crystal & symmetry & theory & result \\
\hline
monoclinic La₄BiAsS₂ & No. 10 & ML-r²SCAN+rVV10 & total DOS at the Fermi energy calculated with SOC 0.421 per eV per atom \\
hexagonal Y-Pd-Ga compound Y₂Pd₆Ga₃ & No. 189 & ML-r²SCAN & interband part of Im ε(ω) at a photon energy of 1.25 eV 27.5 \\